Machine-learning estimates for materials that may not exist (not calculations)

1. MoCr2Rh5 [I4/mmm]: ML-r2SCAN light transmittance τv of a 10 nm layer 10 %